Estimated by a model fitted to DFT

MgPd(110) deposited on ZrN(100) by surrogate r²SCAN+rVV10 => work of separation 1.83 J/m²
ThSe2(100) deposited on KCl(100) by surrogate r²SCAN+rVV10 => work of separation 0.17 J/m²
FePt(100) deposited on YIr2(111) by surrogate r²SCAN+rVV10 => work of separation 3.71 J/m²
MgSc2S4(110) deposited on GeSe(001) by surrogate r²SCAN+rVV10 => work of separation 0.52 J/m²
Zr(10-10) deposited on BaH2(100) by surrogate r²SCAN+rVV10 (remark: this method failed a lab check: work of separation) => work of separation 1.67 J/m²
Fe3O4(110) deposited on Ag(110) by surrogate r²SCAN+rVV10 => work of separation 1.26 J/m²
film of Rh(001) on MoC(10−10) by surrogate r²SCAN+rVV10 (remark: this method has passed no lab check, and failed one on pairs that react) => work of separation 5.35 J/m²
Zr5Si3(10-11) deposited on RuB2(100) by surrogate r²SCAN+rVV10 => work of separation 4.24 J/m²
TiSe2(0001) deposited on cubic CuI(110) by surrogate r²SCAN+rVV10 (remark: this method failed a lab check: work of separation) => work of separation 0.2 J/m²
Au(111) deposited on V6Si5(110) by surrogate r²SCAN+rVV10 => work of separation 2.77 J/m²
ZnRh2O4(100) deposited on PbBrF(001) by surrogate r²SCAN+rVV10 => work of separation 0.97 J/m²
TiS2(0001) deposited on ZnWO4(110) by surrogate r²SCAN+rVV10 => work of separation 0.36 J/m²
Pt(100) deposited on Ti2GaC(0001) by surrogate r²SCAN+rVV10 => work of separation 6.89 J/m²
TiSi2(001) (Fddd) deposited on Sr2NI(0001) by surrogate r²SCAN+rVV10 (remark: this method failed a lab check: work of separation) => work of separation 0.43 J/m²
NbRu(110) deposited on hexagonal CdSe(10-10) by surrogate r²SCAN+rVV10 (remark: this method failed a lab check: work of separation) => work of separation 1.92 J/m²
TaB2(10-12) deposited on NiSb(0001) by surrogate r²SCAN+rVV10 => work of separation 3.76 J/m²
TiN(100) deposited on SiSe2(010) by surrogate r²SCAN+rVV10 (remark: this method failed a lab check: work of separation) => work of separation 0.49 J/m²
CaTi2O4(021) deposited on TiSe2(0001) by surrogate r²SCAN+rVV10 => work of separation 1.93 J/m²
ZrTe5(010) deposited on Ta4AlC3(0001) by surrogate r²SCAN+rVV10 => work of separation 1.8 J/m²
Ti3AlC2(0001) deposited on RhTe(10-10) by surrogate r²SCAN+rVV10 => work of separation 3.47 J/m²
LiCl(100) deposited on HfO2(001) (Pbca) by surrogate r²SCAN+rVV10 => work of separation 0.85 J/m²
R32 Ga7Te10(01-12) on Ia-3 Dy2O3(110) by surrogate r²SCAN+rVV10 => work of separation 0.71 J/m²
Th(110) deposited on Cu2CdSnTe4(001) by surrogate r²SCAN+rVV10 (remark: this method failed a lab check: work of separation) => work of separation 2.28 J/m²
P-62m TaN(10-11) on C2/m Ni3Sn4(20-1) by surrogate r²SCAN+rVV10 => work of separation 2.21 J/m²
Ba(110) on ZrO2(001) (tetragonal zirconia structure) by surrogate r²SCAN+rVV10 (remark: this method failed a lab check: a work of adhesion's change between two substrates) => work of separation 1.28 J/m²
V2AlC(0001) deposited on SiO2(101) (P4_12_12) by surrogate r²SCAN+rVV10 (remark: this method failed a lab check: work of separation) => work of separation 3.24 J/m²
CaAgAs(10-10) deposited on Ba2OTe(001) by surrogate r²SCAN+rVV10 => work of separation 0.69 J/m²
Cmcm ZrSi(111) on P6/mmm TaB2(0001) by surrogate r²SCAN+rVV10 => work of separation 4.2 J/m²
BaNbO3(100) deposited on Fe2B(101) by surrogate r²SCAN+rVV10 => work of separation 2.64 J/m²
film of Ce(001) on Al-terminated Ta2AlC(0001) by surrogate r²SCAN+rVV10 (remark: this method has passed no lab check, and failed one on pairs that react) => work of separation 2.73 J/m²
Pd20Te7(11-20) deposited on Na(110) by surrogate r²SCAN+rVV10 => work of separation 1.46 J/m²
Mo2B(001) deposited on ErMg(110) by surrogate r²SCAN+rVV10 => work of separation 3.49 J/m²